{"formula": "Cu9Mg6Ca15Sb20", "sg": "Pm", "xc": "ML-HSE06", "estimated electronic band gap [eV]": 0.00}
{"formula": "LaZn/SiGe(110) metal-semiconductor junction", "xc": "ML-r2SCAN with HSE06 band edges", "remark": "this method failed a lab check", "Schottky barrier Φ_n [eV]": 0.65}